Estimates from a network trained on simulations for materials that may not exist (not first-principles results):

compound, symmetry, functional, RPBE-calculated oxygen adsorption energy ΔE_O* [eV]
rhombohedral CuMn₃Sn₂S₈(11-20) surface, R3m, ML-RPBE, 1.18